amorphous As17S59Te24
functional: ML-r2SCAN+rVV10
remark: a learned potential made the glass
density: 3.60 g/cm³

HfZn3SiAs3P (P-43m)
functional: ML-r2SCAN meta-GGA
formation energy: -0.26 eV per atom

LiNiGa2 (P4/mmm)
functional: ML-r2SCAN+rVV10
predicted band gap: 0.00 eV

YCoSi (Pnma), (210) slab
functional: ML-DFT (PBEsol)
surface energy: 1.56 J/m²